Formula	Space group	Case	Theory	Remark	Result
Zn2OSe	P41212	-	ML-r2SCAN+U	-	estimated VBM–CBM gap 1.28 eV
(010)-oriented Ta2Sc2N3 surface	Pmma	-	ML-r²SCAN	-	work function 2.98 eV
junction between BaSn0.5Ti0.5O3 and YLuO3, strained to KNbO3 (001)	-	-	an ML model of a dielectric-dependent hybrid + spin-orbit coupling	this method failed a lab check	VBM of the first layer relative to the second layer -0.66 eV
PdGa on Ge(110)	-	-	ML-r²SCAN	-	interfacial energy γ 0.84 J/m^2
W6RuPd	Pm-3	-	ML-r²SCAN	-	formation energy from the elements 0.10 eV/atom
Mn4Ti3Li3O12	P-1	-	ML-r2SCAN+U	-	estimated VBM–CBM gap 1.05 eV
amorphous Hf14.8Al13.1Ta6.5O65.6	-	-	ML-r2SCAN+rVV10	a learned potential made the glass	Young's modulus E 141 GPa
C6H22BiCl6N3O	P-1	-	ML-r2SCAN and r2SCAN+rVV10	-	ε_∞ 2.89
AgMg(110) in contact with BaWO4(101) (scheelite type)	-	-	ML-r2SCAN+rVV10 with HSE06 band edges	-	Schottky barrier to the conduction band 1.56 eV
ZrY2O5	Cmcm	-	ML-DD-RSH-CAM with spin-orbit coupling	-	estimated VBM–CBM gap 7.48 eV
Bi3SbP2	Cc	-	an ML model of a calculation of effective masses (r2SCAN on HSE06's structure, without spin-orbit coupling)	-	average hole effective mass 0.201 m₀
CsRbS	Cmc21	-	ML-r²SCAN	-	modulus of rigidity 6.3 GPa
EuRuSi2	P21/m	(001) surface	ML-r²SCAN	-	work function 3.91 eV
O28F16N10NiS4	I-4	-	ML-r2SCAN+rVV10	-	average electron effective mass 27.6 m₀
AlCd2AgS4	I-42m	substitutional lithium impurity at the cadmium site (Li_Cd)	ML-r2SCAN with HSE06 band edges	further charges may be stable	charge-state transition level (0/−) referenced to the VBM 0.47 eV
junction between PbTiO3 and LaInO3, strained to KTaO3 (001)	-	-	an ML model of a dielectric-dependent hybrid + spin-orbit coupling	this method failed a lab check	VBM of the first layer relative to the second layer 0.94 eV